Within ML-HSEsol, Cd2Zn2TeO3 (C2, monoclinic) (remark: without LO-TO splitting) is found to have an ω_max(Γ) of 502 cm-1. Within ML-r2SCAN+rVV10, MnSe3 (P1) is found to have a conduction-band effective mass of 1.04 mₑ. A dilute La solute in W (Pm-3n) was studied in ML-r2SCAN, where its solution energy relative to the elemental solute equals 5.23 eV. Within ML-r2SCAN+rVV10, amorphous As41Se59 (remark: a learned potential made the glass) is found to have an energy of formation ΔEf of -0.03 eV per atom. Within ML-r2SCAN+rVV10, a (0001) slab of SrTiO3 (R-3, rhombohedral) is found to have a surface energy per unit area of 0.88 J m-2. Within ML-r2SCAN, melt-quenched amorphous Ta2O5-TiO2-Nb2O5 (molar ratio 62:34.7:3.3) (remark: a learned potential made the glass) is found to have a static dielectric constant of 21.1. A (21-2) slab of Ga3Se4 (P2/c, monoclinic) was studied in ML-r2SCAN+rVV10, where its ionization potential equals 5.75 eV. Within ML-r2SCAN+rVV10, NaSbSe2 (R-3m, rhombohedral) is found to have an estimated bandgap energy of 0.95 eV. Within ML-HSE06 + SOC, the interface of Si1−xSnx (x = 0.0625) with InxGa1−xAs (x = 0.375) (substrate: GaAs(001)) (remark: this method failed a lab check) is found to have a valence band offset ΔEv (positive if lower in In0.375Ga0.625As) of -0.15 eV. A (10-11) slab of Zr2W3Zn (R-3m, rhombohedral) was studied in ML-LDA, where its workfunction equals 3.52 eV. TiTeF8 (P1, triclinic) was studied in ML-r2SCAN+rVV10, where its estimated bandgap energy equals 4.36 eV. Within ML-r2SCAN, a (110) slab of Te2Ge (Fm-3m, cubic) (from the bulk band edges) is found to have an ionization potential of 4.92 eV. Within ML-r2SCAN+rVV10, melt-quenched amorphous Ta2O5-ZnO-TiO2 (molar ratio 43.9:34.5:21.6) (remark: a learned potential made the glass) is found to have an elastic modulus of 96 GPa. Within ML-r2SCAN+rVV10, amorphous Ni37La35Hf28 oxide (remark: a learned potential made the glass) is found to have an energy of formation ΔEf of -3.18 eV per atom. Within an ML model of a dielectric-dependent hybrid + SOC, β-Ga2O3/β-In0.5Ga1.5O3 on β-Ga2O3(−201) (remark: this method failed a lab check) is found to have a valence band offset ΔEv (positive if lower in β-In0.5Ga1.5O3) of -0.32 eV. Ca(001) on Al2O3(01−12) (corundum structure) was studied in ML-r2SCAN+rVV10 (remark: this method failed a lab check), where its work of separation (WoS) equals 1.33 J m-2. the interface of InxGa1−xAs (x = 0.75) with Zn0.625Cd0.3125Mg0.0625Se (substrate: InP(001)) was studied in ML-HSE06 + SOC (remark: this method failed a lab check), where its valence band offset ΔEv (positive if lower in Zn0.625Cd0.3125Mg0.0625Se) equals 0.92 eV. Al3In4GaSbAs7 (P-1, triclinic) was studied in ML-r2SCAN, where its estimated bandgap energy equals 0.75 eV. Sc3TeSe3 (I4132, cubic) was studied in ML-r2SCAN, where its B0 equals 55 GPa. The interchange of one Fe atom and one Os atom in Fe2OsAl (P42/mmc, tetragonal) (charge: 0) was studied in ML-r2SCAN, where its formation energy of a pair of neighbouring anti-site defects equals -0.05 eV. Within ML-r2SCAN, quasi-harmonic to first order, LaGdO3 (R-3, rhombohedral) is found to have an average linear CTE at 300 K (r2SCAN) of 6.6 ×10⁻⁶ K⁻¹. Within ML-r2SCAN, MgInIO6 (P321, trigonal) is found to have a B0 of 141 GPa. A (103) slab of Fe2MgZn3 (P4/mmm, tetragonal) was studied in ML-r2SCAN, where its workfunction equals 4.34 eV.